Estimates only: a machine-learned model predicted what each named method would give, and no value below is a calculation or measurement. Some random noise has been added.

With ML-predicted r2SCAN, the best-site segregation energy (interface minus semiconductor interior) for the Te_Si substitutional defect where RhSi (FeSi type) meets Si(110) (remark: an idealized interface) is -1.9 eV.
The predicted segregation energy (dopant energy at the best interface site minus that inside the semiconductor) for Zn at a site normally held by Ge at the interface of Ti5Si3 (Mn5Si3 type) on Ge(001) (remark: an idealized interface), using ML-predicted r2SCAN, is -0.87 eV.
We consider the N interstitial at the interface of Sb on Si(001) (remark: an idealized interface), for which the ML-predicted r2SCAN interfacial dopant segregation energy is -0.2 eV.
The ML-predicted r2SCAN segregation energy for an interstitial Mo atom at the plane of contact between amorphous Y0.8Al0.2O1.5 and Si(001) (remark: an idealized interface; a learned potential made the glass) is 0.49 eV.
Within ML-predicted r2SCAN, the segregation energy (dopant energy at the best interface site minus that inside the semiconductor) for one N atom in an interstitial position at the junction of Er and Si(001) (remark: an idealized interface) comes to about -3.83 eV.
Evaluating the bulk-to-interface segregation energy for interstitial Al at the Si(110) face beneath a layer of IrGa (relaxed from COD 1523837) (remark: an idealized interface) with ML-predicted r2SCAN gives -3.1 eV.
With exchange and correlation described by ML-predicted r2SCAN, the solute segregation energy (energy with the dopant at its preferred interface site less that with it in the semiconductor) for the V2C (relaxed from COD 1533881)/Si(001) interface with an interstitial vanadium atom (remark: an idealized interface) is -2.3 eV.
